Surrogate-model predictions

## rutile SnO2 (space group P42/mnm), interstitial Cr next to interstitial H
ML-HSE06 results
binding energy of the complex ((Crᵢ–Hᵢ)• formed from Crᵢ× + Hᵢ•, > 0 is attractive): 0.54 eV